Crystal  Symmetry  Theory  Result
Mn₂TaSe₄ (manganese tantalum selenide)  P1̄, triclinic  ML-DFT-r2SCAN  magnetisation 0.000 T
Tl₂MnI₂Br₂  C2/m, monoclinic  ML-r2SCAN+U+rVV10  density 6.01 g/cm³
Mn₃SrO₆ (manganese strontium oxide)  C2/m, monoclinic  ML-DFT-r2SCAN  largest atomic moment 3.26 μB
Mg₃Si₇Ga₂  I4/mmm, tetragonal  ML-DFT-r2SCAN  reflectance (dip in reflectance) 53.4 %
Ra₂ZrTaO₆ (radium zirconium tantalum oxide)  R3̄m, rhombohedral  ML-r2SCAN+rVV10  hydrostatic bulk modulus 154 GPa
pyrochlore Ta₂Cd₂O₇  -  ML-DFT-r2SCAN  estimated band gap with spin-orbit coupling 2.55 eV
Ba-Hf-Cu-Ag compound Ba₄Hf₇CuAg₁₀  P6₃/mmc, hexagonal  ML-DFT-r2SCAN  sunlight absorbed by an opaque piece 43.1 %
Cu₃Al₂S₆ (copper aluminum sulfide)  I4̄2d, tetragonal  ML-DFT-r2SCAN  states at the Fermi level 0.583 per eV per atom
Tb-Zn-Ga-Tc compound Tb₁₀Zn₂Ga₃Tc₁₅  R3̄m, rhombohedral  ML-DFT-r2SCAN  cohesive energy 5.24 eV/atom
Ga₃AsN₃H₃  Cmc2₁, orthorhombic  ML-HSEsol  volume 12.0 Å³ per atom
Y-Rh-In-Al compound YRh₂InAl₄  R3̄m, rhombohedral  ML-DFT-r2SCAN  mean interband ε2 from 800 to 2500 nm 28.8
AuRh₃Ga₂Al₃Y₃  P4mm, tetragonal  ML-DFT-r2SCAN  absorption of a small sphere in water (400 to 700 nm) 19.2 μm²/μm³